{"formula": "ScIn3 on O-terminated diamond(110)", "xc": "ML-DFT (r2SCAN)", "interface energy per unit area [J/m^2]": -2.45}
{"formula": "erbium arsenide/beryllium telluride (110) interface", "xc": "ML-DFT (r2SCAN)", "interface energy per unit area [J/m^2]": 0.11}